Estimates from a network trained on simulations for possibly hypothetical materials.

KBaMnH4 (P-1)
functional: ML-r2SCAN
effective hole mass: 10.1 m₀

NaCdS (C2/m)
functional: ML-r2SCAN+rVV10
effective hole mass: 0.87 m₀

V2O3(SeO4)2 (P2_1/c)
functional: ML-r2SCAN
effective hole mass: 8.8 m₀

K2Sn2BiSb (P3m1)
functional: ML-r2SCAN+rVV10
effective hole mass: 0.272 m₀

SnSb3S3Br5 (P1)
functional: ML-r2SCAN+rVV10
effective hole mass: 1.52 m₀

Mg2Fe3Nb(PO4)6 (R3)
functional: ML-r2SCAN+U
effective hole mass: 4.3 m₀

BaLuBS4 (P2_1/m)
functional: ML-r2SCAN
effective hole mass: 0.84 m₀

MgSn2F9 (P-1)
functional: ML-r2SCAN
effective hole mass: 3.8 m₀

TlAuBr2Cl (I4/mmm)
functional: ML-r2SCAN+rVV10
effective hole mass: 0.259 m₀

PbAmCl4 (C2/m)
functional: ML-r2SCAN+rVV10
effective hole mass: 11.8 m₀

W3TeS5 (C2/m)
functional: ML-r2SCAN+rVV10
effective hole mass: 0.79 m₀

Be7SiN6 (Pmm2)
functional: ML-r2SCAN
effective hole mass: 1.05 m₀